# Predictions of a model fitted to DFT for real and hypothetical materials (not simulated directly)

ML-r2SCAN+rVV10 run on ScGe2(010) (Cmcm)/BiVO4(010) (C2/c) interface (remark: this method failed a lab check) finished: work of separation (WoS) = 2.13 J m⁻²
ML-r2SCAN+rVV10 run on ThSe(100) (Fm-3m)/Bi2SiO5(100) (Cmc2_1) interface (remark: this method failed a lab check) finished: work of separation (WoS) = 2.60 J m⁻²
ML-r2SCAN+rVV10 run on RbF(100) (Fm-3m)/La2O3(110) (Ia-3) interface (remark: this method failed a lab check) finished: work of separation (WoS) = 0.63 J m⁻²
ML-r2SCAN+rVV10 run on YSi2(10-11) (P6/mmm)/In(001) (I4/mmm) interface (remark: this method failed a lab check) finished: work of separation (WoS) = 1.08 J m⁻²
ML-r2SCAN+rVV10 run on Ru(0001) (P6_3/mmc)/ZnTe(110) (F-43m) interface (remark: this method failed a lab check) finished: work of separation (WoS) = 1.85 J m⁻²
ML-r2SCAN+rVV10 run on PrH2(111) (Fm-3m)/PbTe(100) (Fm-3m) interface, lattice match 2 (remark: this method failed a lab check) finished: work of separation (WoS) = 0.92 J m⁻²
ML-r2SCAN+rVV10 run on Ni2Si(001) (Pnma)/Sb2S3(100) (Pnma) interface (remark: this method failed a lab check) finished: work of separation (WoS) = 1.45 J m⁻²
ML-r2SCAN+rVV10 run on CoSn2(101) (I4/mcm)/PdS2(010) (Pnnm) interface (remark: this method failed a lab check) finished: work of separation (WoS) = 1.03 J m⁻²
ML-r2SCAN+rVV10 run on FeGa3(001) (P4_2/mnm)/C(100) (Fd-3m) interface (remark: this method failed a lab check) finished: work of separation (WoS) = 3.57 J m⁻²
ML-r2SCAN+rVV10 run on La(0001) (P6_3/mmc)/ScB12(100) (Fm-3m) interface (remark: this method failed a lab check) finished: work of separation (WoS) = 3.52 J m⁻²
ML-r2SCAN+rVV10 run on ZrSe3(001) (P2_1/m)/AcBr3(10-11) (P6_3/m) interface (remark: this method failed a lab check) finished: work of separation (WoS) = 0.21 J m⁻²
ML-r2SCAN+rVV10 run on NbIr3(110) (Pm-3m)/WSe2(0001) (P6_3/mmc) interface, lattice match 2 (remark: this method failed a lab check) finished: work of separation (WoS) = 1.39 J m⁻²
ML-r2SCAN+rVV10 run on Fm-3m Na2O(111) on P63/mmc MoTe2(0001), fit 2 (remark: this method failed a lab check) finished: work of separation (WoS) = 0.30 J m⁻²
ML-r2SCAN+rVV10 run on Pt2Si(100) (I4/mmm)/ZnPtF6(01-12) (R-3) interface (remark: this method failed a lab check) finished: work of separation (WoS) = 0.83 J m⁻²
ML-r2SCAN+rVV10 run on Pbcn FeAl3Si2(001) on Fm-3m Au(100), fit 2 (remark: this method failed a lab check) finished: work of separation (WoS) = 3.40 J m⁻²
ML-r2SCAN+rVV10 run on Ni2Si(001) (Pnma)/ZnP2(001) (P4_32_12) interface (remark: this method failed a lab check) finished: work of separation (WoS) = 1.85 J m⁻²
ML-r2SCAN+rVV10 run on Fm-3m LiI(111) on Pm-3m CsBr(110) (remark: this method failed a lab check) finished: work of separation (WoS) = 0.38 J m⁻²
ML-r2SCAN+rVV10 run on ThN(100) (Fm-3m)/ScS(100) (Fm-3m) interface (remark: this method failed a lab check) finished: work of separation (WoS) = 1.22 J m⁻²
ML-r2SCAN+rVV10 run on SrSn2As2(0001) (R-3m)/MnAs(10-11) (P6_3/mmc) interface (remark: this method failed a lab check) finished: work of separation (WoS) = 1.06 J m⁻²
ML-r2SCAN+rVV10 run on Pm-3m BaNbO3(100) on P4/mmm MnPt(001) (remark: this method failed a lab check) finished: work of separation (WoS) = 2.67 J m⁻²
ML-r2SCAN+rVV10 run on V3Sn(100) (Pm-3n)/YBO3(100) (Cmcm) interface (remark: this method failed a lab check) finished: work of separation (WoS) = 1.79 J m⁻²
ML-r2SCAN+rVV10 run on Zr(0001) (P6_3/mmc)/CdS(10-10) (P6_3mc) interface (remark: this method failed a lab check) finished: work of separation (WoS) = 2.34 J m⁻²
ML-r2SCAN+rVV10 run on AlF3(0001) (R-3c)/RbNdO2(10-14) (R-3m) interface (remark: this method failed a lab check) finished: work of separation (WoS) = 0.77 J m⁻²
ML-r2SCAN+rVV10 run on CaO2H2(0001) (P-3m1)/AlWO4(20-1) (C2/m) interface (remark: this method failed a lab check) finished: work of separation (WoS) = 0.34 J m⁻²